A fitted model's guesses for materials that may not exist (not first-principles results):

compound; space group; case; functional; remark; result
Ca5Pd2Si; I4/mcm; -; ML-r2SCAN; -; bulk modulus 42.0 GPa
KLiMgSiS4; P-3m1, trigonal; -; ML-r2SCAN and r2SCAN+rVV10; -; electronic permittivity 4.07
β-Mn-type Mo3Al2C(100)/cubic InAs(100) junction; -; -; ML-r2SCAN+rVV10; this method failed a lab check; work of separation 2.70 J/m²
Y2CoBN4; I-4, tetragonal; -; ML-HSE06; -; estimated band gap 1.25 eV
Sr3Ga4O9; C2/m, monoclinic; -; an ML model of a calculation of effective masses (r2SCAN on HSE06's structure, without spin-orbit coupling); -; mean hole mass 7.5 mₑ
KCuZnAs; R3m, rhombohedral; -; ML-r2SCAN; -; formation energy -0.26 eV per atom
Y3Sb3Se2; P4/mmm, tetragonal; -; ML-r2SCAN; -; formation energy -1.45 eV per atom
ordered Sc0.25Ga0.75N (110); Cm, monoclinic; -; ML-r2SCAN; -; ionization energy 5.38 eV
Na2Zn7Sn2P8; Pmmn, orthorhombic; -; ML-r2SCAN+rVV10; -; shear modulus 36.5 GPa
TaNb9Zn3Si2Au2; P6_3/mmc, hexagonal; -; ML-r2SCAN; -; plasma frequency 2.47 eV
Ba14Au6N3; P3m1, trigonal; V_{N}^0 defect, nitrogen-rich environment; ML-r2SCAN; -; formation energy 1.55 eV
Sr2RuSn; Fm-3m, cubic; -; ML-r2SCAN+rVV10; -; bulk modulus 48.5 GPa
FSn3; P63/mmc; -; ML-r2SCAN; -; phonon-limited resistivity at 300 K 32.2 μΩ cm
Sr2GaUO6 (10-1); P2_1/c, monoclinic; from the bulk band edges; ML-r2SCAN; -; ionization energy 4.95 eV
cubic VH2(111)/orthorhombic GeSe(100) junction; -; -; ML-r2SCAN+rVV10; this method failed a lab check; work of separation 0.61 J/m²
PbRuIrO6; Fdd2, orthorhombic; -; ML-r2SCAN; -; estimated band gap 0.00 eV
La4Zr2Ni3N9; Cccm, orthorhombic; -; ML-r2SCAN; -; bulk modulus 164 GPa
glassy zinc indium gallium tin oxide (In/(Zn+In+Ga+Sn) = 0.25, Ga/(Zn+In+Ga+Sn) = 0.14, Sn/(Zn+In+Ga+Sn) = 0.09); -; -; ML-r2SCAN+rVV10; a learned potential made the glass; Young's modulus 104 GPa
Sr2HfZrO6; P21/c; interstitial Cu; an ML model of the study of a defect (r2SCAN, against HSE06's band edges); further charges may be stable; defect's formation energy in mid-gap, under the growth that favours it 3.05 eV
In0.875Ga0.125As/AlAs0.625Sb0.375 on InP(001); -; -; ML-HSE06 with spin–orbit coupling; this method failed a lab check; electron barrier from the first layer into the second 0.98 eV
Pnnm FeSe2(010) on P21/c TaON(100); -; -; ML-r2SCAN+rVV10 with HSE06 band edges; -; valence offset (film less substrate) 1.95 eV
Na2HgTiO4; C2/m, monoclinic; -; ML-r2SCAN+U; without LO-TO splitting; highest zone-center phonon 652 cm⁻¹
Sr4Am3Ta6FeO25; Pnma, orthorhombic; -; ML-HSE06; without LO-TO splitting; highest zone-center phonon 890 cm⁻¹
Cr3GaN (211); Pm-3m, cubic; -; ML-r2SCAN; -; work function 4.08 eV